None of the values below was calculated or measured; each is a machine-learned estimate of what the named method would yield. Some random noise has been added.

In this work, the relaxed work of separation for CuPd(110) in contact with Mo2N(001) (anti-anatase structure) across an interface containing 1.4e15 Mn atoms per square centimetre (remark: this method has passed no lab check, and failed one on pairs that react) at the ML-r2SCAN+rVV10 level is 4.4 J/m².
According to ML-r2SCAN, the work of separation for a film of Rh(001) on ScPO4(100) (zircon structure) with an amount of S equivalent to 1 ML at the interface (remark: not checked against measurements) equals 0.0 J/m2.
For the Ni(111)/TaN(001) (rock salt structure) interface after the addition of B at an areal density of 6.2 nm^-2 (remark: not checked against measurements), the relaxed separation work (lower of the values for leaving the impurity on the film or on the substrate) expected from ML-r2SCAN is 3.4 J/m2.
Applied to an interface holding an amount of H equivalent to 0.44 ML between Cr(110) and NbN(110) (rock salt structure) (remark: not checked against measurements), ML-r2SCAN gives the relaxed separation energy per unit area as 2.7 J/m².
[ML-r2SCAN+rVV10] The work of separation (relaxed separated slabs minus the joined interface, per unit area, with the impurity on its preferred side) for Pd(111)/CaO(110) (rock salt structure) with an amount of C equivalent to 0.20 ML between film and substrate (remark: this method failed a lab check: a work of adhesion's change between two substrates) is about 2.0 J/m2.
The interfacial work of separation (both surfaces relaxed, impurity retained by the one that binds it more strongly) that ML-r2SCAN+rVV10 assigns to Au(111) on SnO2(110) (rutile structure) with 8.2 atoms of Si per square nanometre where the two meet (remark: this method failed a lab check: a work of adhesion's change between two substrates) is 2.3 J/m².
In ML-r2SCAN, the relaxed separation work (lower of the values for leaving the impurity on the film or on the substrate) associated with a film of CuZn(110) on K2NiF4-type Sr2TiO4(001) with N impurities at 1.3e15 cm⁻² at the interface (remark: not checked against measurements) is 0.12 J/m2.
We consider Bi(0001) on AlN(10-10) (wurtzite structure) with 8.3 O atoms per square nanometre between them (remark: not checked against measurements), for which the ML-r2SCAN work of adhesion (energy per area to part the interface into relaxed surfaces, leaving the impurity where the energy is lower) is 1.2 J/m².
In the ML-r2SCAN+rVV10 description of an interface holding an amount of N equivalent to 0.30 ML between Pt3Sn(111) and AlF3(01-12) (rhombohedral trifluoride structure) (remark: this method failed a lab check: a work of adhesion's change between two substrates), the work of separation (relaxed separated slabs minus the joined interface, per unit area, with the impurity on its preferred side) is 0.5 J/m².
What does ML-r2SCAN+rVV10 give for the relaxed separation energy per unit area of a film of Sn(100) on MoN(0001) (δ-MoN structure) with 3.5 atoms/nm² of O at the interface (remark: this method has passed no lab check, and failed one on pairs that react)? 1.37 J/m2.
ML-r2SCAN film-substrate work of separation (including relaxation, with the impurity remaining on the surface where it is more stable) for a layer of Bi(0001) on a substrate of V-ended 211 MAX-type V2AlC(0001) with 3.5 atoms/nm² of F sandwiched between them (remark: not checked against measurements): about 1.19 J/m2.
As for a film of Li(110) on Nb-ended NbB2(0001) (aluminium diboride structure) with 12.0 atoms/nm² of B at the interface (remark: this method has passed no lab check, and failed one on pairs that react), the work of separation after relaxation with ML-r2SCAN+rVV10 comes out at about 2.81 J/m².
The work of separation for NiAl(110)/Ta-ended CuAl2-type Ta2B(001) with Cl at a coverage of 0.17 ML between film and substrate (remark: this method has passed no lab check, and failed one on pairs that react), according to ML-r2SCAN+rVV10, is 1.4 J/m².
